ML-r2SCAN meta-GGA predicts that CuWFe [P4/nmm, tetragonal] has a shear modulus of 91 GPa.